Estimated by a model fitted to DFT

crystal; case; method; remark; transition level above valence band (0/-1) [eV]
baddeleyite-type hafnium dioxide; (Ta_Hf + Ti_Hf) complex; ML-predicted HSE; shallow levels aren't counted; 4.78